Estimates from a network trained on simulations for materials that may not exist (not simulated directly)

amorphous Te40La26Zn20Ti14 oxide
functional: ML-r2SCAN+rVV10
remark: a learned potential made the glass
formation energy: -2.24 eV/atom

amorphous Al16Ge34Te50
functional: ML-r2SCAN+rVV10
remark: a learned potential made the glass
formation energy: -0.10 eV/atom

amorphous As22Ge29Se49
functional: ML-r2SCAN+rVV10
remark: a learned potential made the glass
formation energy: -0.10 eV/atom

amorphous B16P13Si44Zr27
functional: ML-r²SCAN
remark: a learned potential made the glass
formation energy: -0.29 eV/atom